Surrogate-model predictions

crystal	symmetry	system	functional	migration barrier [eV]
bixbyite Sc2O3	Ia-3, No. 206	interstitial cobalt diffusion, +3 charge state	ML-predicted r2SCAN meta-GGA	2.1